Properties predicted by machine learning (not first-principles results):

When Al18VFe2Ni15 (space group #65) is calculated with ML-DFT-r2SCAN, the mean field temperature is 242 K.